Estimates, from a fitted model

Columns: ML-estimated workfunction [eV]; ML-estimated Debye temperature [K]
MgAl6: 4.11, 437
trigonal ZrS1.01Se0.99 (#164): 5.32, 242
Sb1.5Fe0.5Se3: 4.93, 181
monoclinic VCrS4 (#12): 5.30, 329
Cr0.85Mn0.15: 4.33, 544
Zn0.12Sn1.88N2: 4.76, 378
ZnS2N2O12: 6.08, 323
GaSe2: 5.19, 208